Machine-learning estimates, not calculations

estimated hybrid DFT (HSE06) gives a C dopant on a N site complexed with a B dopant on a Si site in β-silicon nitride (remark: shallow levels aren't counted) a (0/+) charge transition level above the VBM of 0.72 eV.
ML-predicted hybrid DFT (HSE06) gives the Mn interstitial complexed with substitutional Zn in Si (silicon) an E_bind for Zn_{Si} (q = -2) + Mn_{i} (q = +1) ⇌ (Zn_{Si}–Mn_{i}) (q = -1) (positive means attraction) of 1.5 eV.